Calculated results with some random noise added

approximate HSE06 run on polar orthorhombic HfO2, complex of substitutional F on the O sublattice and a Zr_Hf substitution finished: binding energy in the neutral charge state = 0.55 eV